Estimates, from a fitted model

Columns: ML-estimated coefficient of thermal expansion [10⁻⁶/K]; ML-estimated incompressibility [GPa]; ML-estimated total thermal conductivity [W m⁻¹ K⁻¹]; ML-estimated highest phonon frequency [cm⁻¹]
neodymium dodecaboride 5.5 214 73 1107
tetragonal Ti₀.₉Ge₀.₁O₂ (P4₂/mnm) 8.5 214 5.0 845
Ni₀.₁₄Zn₀.₈₆O 6.1 149 11 594
HoCu₂Al 15.8 97 30 263
RbHgCl₃ 28.1 26.1 0.8 256
K₅Mo₂₁Se₂₃ 22.0 34.4 1.7 314
RbMgBr₃ 33.6 18.4 0.72 279
cubic HfNb₄C₅ (Fm3̄m) 7.6 282 36 652
Mg₂MnO₄ 8.8 153 6.3 679
Ce₂Te₅Cu₂ 15.2 52 0.9 184
Mn6CoSn5 17.4 70 7.0 263
Bi₂SeO₆ 11.5 95 1.5 857
FeCoNiIn (Fm-3m) 13.3 146 40 239
Sr0.93Ba0.07Al2Si2O8 6.1 86 2.4 1098
Pt0.93Rh0.07 9.0 280 50 196
HGaMo₂O₆ 8.6 178 4.9 1465
NaSi₂AuO₆ 14.9 47.9 5.2 1037
CoPb(SiO₃)₂ 10.6 90 2.3 1081
Cu₀.₀₂Hg₀.₉₈Br 55.9 17.3 0.49 211
Sc₀.₆₈Hf₀.₃₂Ga₃ 16.5 88 31 261
Na₄Al₂O₅ 15.4 71 3.3 792
Ba₁₄Ge₁₉ 16.5 36.9 1.4 216
Cu₂SiO₄ 9.2 96 5.4 955
Re(MnB)2 8.9 269 18 690
Sr₆HfO₈ 11.5 98 2.7 552
H₀.₉₄Ge₀.₉Pd₀.₁O₂ 11.8 38.0 3.6 2307
HoGaO₃ 8.8 188 6.7 690
Sr0.9955Nd0.0008Pr0.0023TiO3 9.7 172 9 589
cesium strontium chloride 32.5 22.2 1.0 225
YPt₁.₃Te₀.₇ 12.0 105 9 193
Pr₀.₃₄Ce₀.₆₆Sn₃ 16.1 57 19 160
Li₃GaS₃ 17.0 40.1 3.8 450